Surrogate-model predictions

zinc-blende ZnS (F-43m), Ga on Zn's site next to interstitial N by surrogate HSE → complex binding energy (Fermi level at the conduction band minimum, energy released on pairing) 0.39 eV
beta-Si3N4 (P63/m), Be on Si's site next to Sn on Si's site by surrogate HSE (remark: shallow levels aren't counted) → transition level ε(2-/-) measured from the VBM 1.57 eV
alpha-gallium mononitride, F at the N position neighboring a native Ga interstitial by ML-predicted HSE → complex binding energy (F_N⁰ + Gaᵢ⁺ + 2 e⁻ → (F_N-Gaᵢ)⁻, energy released on pairing) 2.03 eV
sinoite (disilicon dinitride oxide), Cu at the Si position neighboring Fe at the Si position by ML-estimated HSE → complex binding energy (Fermi level at the valence band maximum, energy released on pairing) 0.67 eV
β-gallia, O-site vacancy neighboring a native Ga interstitial by surrogate HSE (remark: shallow levels aren't counted) → transition level ε(+/3+) measured down from the CBM 0.62 eV
hexagonal lanthanum(III) oxide (P3̄m1, trigonal), Al at the La position neighboring an interstitial Fe atom by ML-estimated HSE (remark: shallow levels aren't counted) → transition level ε(2-/-) measured from the VBM 5.08 eV
4H-carborundum, Fe at the Si position neighboring a native C interstitial by ML-predicted HSE → complex binding energy (Fe_Si⁻ + Cᵢ⁺ → (Fe_Si-Cᵢ)⁰, energy released on pairing) 2.31 eV
2H-tungsten(IV) selenide (P6₃/mmc, hexagonal), Sb at the W position neighboring an interstitial Cr atom by surrogate HSE → complex binding energy (Sb_W⁻ + Crᵢ²⁺ → (Sb_W-Crᵢ)⁺, energy released on pairing) 0.89 eV
wurtzite zinc monoxide, vacancy-mediated Zr diffusion on the Zn sublattice, neutral charge state by ML-r²SCAN → migration barrier 1.47 eV
zinc-blende GaAs (F-43m), Ag on Ga's site next to As on Ga's site by ML-estimated HSE → complex binding energy (neutral pair from neutral constituents, energy released on pairing) 1.72 eV
α-quartz silicon(IV) oxide, P at the O position neighboring an interstitial Cu atom by ML-predicted HSE (remark: shallow levels aren't counted) → transition level ε(2+/3+) measured from the VBM 0.73 eV
rhombohedral lithium metatantalate, H diffusing interstitially, 1- charge state by estimated r²SCAN → migration barrier 0.76 eV
rhombohedral lanthanum aluminum oxide, S diffusing interstitially, 2+ charge state by estimated r²SCAN → migration barrier 1.91 eV
Al2O3 (C2/m), I migration by the interstitial mechanism, θ-phase, charge -1 by ML-predicted r²SCAN → migration barrier 1.03 eV
zircon-type hafnium(IV) silicate, Ti diffusing interstitially, 1+ charge state by ML-estimated r²SCAN → migration barrier 0.55 eV
zinc-blende indium monophosphide (F4̄3m, cubic), Ga at the P position neighboring O at the P position by ML-HSE → complex binding energy (neutral pair from neutral constituents, energy released on pairing) 1.02 eV
monoclinic HfO2 (P21/c), Be on Hf's site next to interstitial Cr by ML-HSE → complex binding energy (Fermi level at the conduction band minimum, energy released on pairing) 0.29 eV
CuAu-I ordered In₀.₅Ga₀.₅As (P4̄m2, tetragonal), Lu at the In position neighboring Ta at the In position, an ordered alloy by surrogate HSE → complex binding energy (Lu_In⁰ + Ta_In⁰ → (Lu_In-Ta_In)⁰, energy released on pairing) 0.04 eV
ordered ferroelectric Hf₀.₅Zr₀.₅O₂, Sr diffusing interstitially, 2+ charge state by ML-predicted r²SCAN → migration barrier 1.99 eV
m-zirconium oxide, Si at the Zr position neighboring W at the Zr position by ML-HSE → complex binding energy (neutral pair from neutral constituents, energy released on pairing) 0.13 eV
zinc-blende boron nitride, vacancy-mediated Be diffusion on the B sublattice, 4- charge state by ML-estimated r²SCAN → migration barrier 2.91 eV
bcc columbium, vacancy-mediated Pt diffusion on the Nb sublattice by ML-predicted r²SCAN → migration barrier 1.38 eV
anatase titanium(IV) oxide, vacancy-mediated F diffusion on the O sublattice, 1+ charge state by ML-estimated HSE → migration barrier 2.46 eV
C-type yttrium(III) oxide, interstitial C atom neighboring a native O interstitial by ML-predicted HSE → complex binding energy (neutral pair from neutral constituents, energy released on pairing) 3.58 eV
CdTe (F-43m), C migration by the vacancy mechanism, zinc-blende, on Te's site, paired with a vacancy of Te, charge 0 by ML-r²SCAN → migration barrier 1.56 eV
bulk 2H-molybdenum(IV) sulfide, P diffusing interstitially, 5+ charge state by estimated r²SCAN → migration barrier 1.81 eV
zinc-blende gallium monophosphide (F4̄3m, cubic), C at the P position neighboring an interstitial F atom by ML-estimated HSE → complex binding energy (C_P⁻ + Fᵢ⁺ → (C_P-Fᵢ)⁰, energy released on pairing) 1.11 eV
cubic cerium(IV) oxide, Sc at the Ce position neighboring Si at the Ce position by surrogate HSE → complex binding energy (Sc_Ce⁰ + Si_Ce⁺ → (Sc_Ce-Si_Ce)⁺, energy released on pairing) 0.69 eV
bixbyite indium sesquioxide, vacancy-mediated Cu diffusion on the In sublattice, 5- charge state by surrogate r²SCAN → migration barrier 1.86 eV
MgO (Fm-3m), Ca on Mg's site next to F on O's site by surrogate HSE (remark: shallow levels aren't counted) → transition level ε(-/+) measured from the VBM 6.47 eV
alpha-quartz germanium oxide, Ga at the Ge position neighboring Hf at the Ge position by surrogate HSE (remark: shallow levels aren't counted) → transition level ε(-/0) measured from the VBM 1.62 eV
zinc-blende Si₀.₅Ge₀.₅, As at the Si position neighboring Nb at the Ge position, an ordered alloy by ML-HSE → complex binding energy (neutral pair from neutral constituents, energy released on pairing) 0.95 eV